Surrogate-model predictions (not simulated directly):

| Crystal | Space group | System | Functional | Remark | Result |
|---|---|---|---|---|---|
| SmPd₂Al₂ | #139 | - | ML-r2SCAN | - | shear modulus 27.0 GPa |
| Pt$_{3}$Sn (111)/1L-SnSe$_{2}$ contact | - | - | ML-r2SCAN+rVV10 with HSE06 band edges | this method failed a lab check | electron barrier 0.01 eV |
| tetragonal TaO$_{2}$ (100)/proustite Ag$_{3}$AsS$_{3}$ (11$\bar{2}$0) Schottky contact | - | - | ML-r2SCAN+rVV10 with HSE06 band edges | this method failed a lab check | electron barrier 0.70 eV |
| VO(TaO4) | P4/n | (001) surface | ML-r2SCAN | - | ionization potential 8.89 eV |
| amorphous In63Hf19Al18 oxide | - | - | ML-r2SCAN | a learned potential made the glass | static dielectric constant 15.7 |
| amorphous Hf48Fe24Ti23Sr5 oxide | - | - | ML-r2SCAN with HSE06's shift | a learned potential made the glass; this method failed a lab check | estimated Tauc gap 4.19 eV |
| cubic Fe$_{3}$O$_{4}$ (100)/tetragonal BaTiO$_{3}$ (100) Schottky contact | - | - | ML-r2SCAN+rVV10 with HSE06 band edges | this method failed a lab check | electron barrier 0.33 eV |
| Pd$_{2}$Al(10$\bar{1}$0) slab | P$\bar{6}$2m | - | ML-r2SCAN | - | surface energy 1.65 J/m2 |
| S in the Al matrix (T = 550 K) | - | - | ML-r2SCAN | - | free energy of segregation to grain boundaries -1.06 eV |
| glassy Ge$_{0.17}$Si$_{0.13}$Te$_{0.7}$ | - | - | ML-HSE06 | a learned potential made the glass | estimated gap without tail states 1.38 eV |
| Li$_{4}$TcH$_{5}$ | I4/m | - | ML-r2SCAN | - | hole mass 2.35 m_e |
| Rb$_{2}$MnCl$_{4}$(111) slab | P2$_{1}$/m | - | ML-r2SCAN+rVV10 | - | surface energy 0.23 J/m2 |